# Surrogate-model predictions

With ML-r2SCAN meta-GGA, we obtain for amorphous silicon tantalum yttrium oxynitride (Ta/(Si+Ta+Y) = 0.16, Y/(Si+Ta+Y) = 0.15, N/(N+O) = 0.3) (remark: a learned potential made the glass) a formation energy of -2.40 eV atom⁻¹. Calculations on amorphous Si53Al47 oxide with ML-r2SCAN meta-GGA (remark: a learned potential made the glass) yield a formation energy of -2.98 eV atom⁻¹. With ML-r²SCAN+D3, we obtain for a-Se$_{0.5}$Ge$_{0.42}$Sb$_{0.08}$ (remark: a learned potential made the glass) a formation energy of -0.11 eV atom⁻¹. Calculations on amorphous As oxynitride with 23% N with ML-r2SCAN meta-GGA (remark: a learned potential made the glass) yield a formation energy of -1.42 eV atom⁻¹. Calculations on a-Ti$_{0.69}$Si$_{0.31}$O$_2$ with ML-r2SCAN meta-GGA (remark: a learned potential made the glass) yield a formation energy of -2.90 eV atom⁻¹. With ML-r2SCAN meta-GGA, we obtain for amorphous Si66Al22Ta8Y4 oxide (remark: a learned potential made the glass) a formation energy of -2.98 eV atom⁻¹. With ML-r²SCAN+D3, we obtain for a-Te$_{0.41}$Ge$_{0.37}$Se$_{0.22}$ (remark: a learned potential made the glass) a formation energy of -0.02 eV atom⁻¹. Calculations on a-S$_{0.47}$Ge$_{0.27}$As$_{0.26}$ with ML-r²SCAN+D3 (remark: a learned potential made the glass) yield a formation energy of -0.13 eV atom⁻¹. With ML-r2SCAN meta-GGA, we obtain for a-Mg$_{0.36}$Sc$_{0.33}$Si$_{0.31}$O$_{1.48}$ (remark: a learned potential made the glass) a formation energy of -3.19 eV atom⁻¹. Calculations on a-La$_{0.59}$Si$_{0.37}$Al$_{0.04}$O$_{1.69}$ with ML-r2SCAN meta-GGA (remark: a learned potential made the glass) yield a formation energy of -3.45 eV atom⁻¹. With ML-r2SCAN meta-GGA, we obtain for amorphous Sb66Y30Al4 oxynitride with 23% N (remark: a learned potential made the glass) a formation energy of -1.92 eV atom⁻¹. Calculations on a-S$_{0.53}$Ge$_{0.41}$Te$_{0.06}$ with ML-r²SCAN+D3 (remark: a learned potential made the glass) yield a formation energy of -0.20 eV atom⁻¹. With ML-r²SCAN+D3, we obtain for a-S$_{0.85}$Ga$_{0.08}$Sb$_{0.07}$ (remark: a learned potential made the glass) a formation energy of -0.07 eV atom⁻¹. Calculations on a-Si$_{0.89}$Sc$_{0.08}$Y$_{0.03}$O$_{1.94}$ with ML-r2SCAN meta-GGA (remark: a learned potential made the glass) yield a formation energy of -2.98 eV atom⁻¹. Calculations on amorphous Sb50Si16Te26Se8 with ML-r²SCAN+D3 (remark: a learned potential made the glass) yield a formation energy of 0.03 eV atom⁻¹. With ML-r²SCAN+D3, we obtain for a-Te$_{0.6}$Si$_{0.22}$Se$_{0.18}$ (remark: a learned potential made the glass) a formation energy of -0.04 eV atom⁻¹. Calculations on a-Se$_{0.53}$Ge$_{0.47}$ with ML-r²SCAN+D3 (remark: a learned potential made the glass) yield a formation energy of -0.15 eV atom⁻¹. Calculations on amorphous yttrium silicon tantalum oxynitride (Si/(Y+Si+Ta) = 0.29, Ta/(Y+Si+Ta) = 0.29, N/(N+O) = 0.34) with ML-r2SCAN meta-GGA (remark: a learned potential made the glass) yield a formation energy of -2.60 eV atom⁻¹. With ML-r2SCAN meta-GGA, we obtain for a-Ge$_{0.78}$Ta$_{0.22}$O$_{2.11}$ (remark: a learned potential made the glass) a formation energy of -2.32 eV atom⁻¹. With ML-r²SCAN+D3, we obtain for a-Se$_{0.63}$As$_{0.27}$Ge$_{0.06}$Si$_{0.04}$ (remark: a learned potential made the glass) a formation energy of -0.10 eV atom⁻¹. Calculations on a-S$_{0.72}$Sb$_{0.17}$Ga$_{0.11}$ with ML-r²SCAN+D3 (remark: a learned potential made the glass) yield a formation energy of -0.21 eV atom⁻¹. With ML-r²SCAN+D3, we obtain for a-S$_{0.67}$Ge$_{0.17}$Si$_{0.16}$ (remark: a learned potential made the glass) a formation energy of -0.44 eV atom⁻¹. Calculations on a-Se$_{0.55}$Ge$_{0.19}$As$_{0.14}$Si$_{0.12}$ with ML-r²SCAN+D3 (remark: a learned potential made the glass) yield a formation energy of -0.19 eV atom⁻¹. With ML-r2SCAN meta-GGA, we obtain for amorphous silicon yttrium scandium oxynitride (Y/(Si+Y+Sc) = 0.13, Sc/(Si+Y+Sc) = 0.08, N/(N+O) = 0.26) (remark: a learned potential made the glass) a formation energy of -2.52 eV atom⁻¹.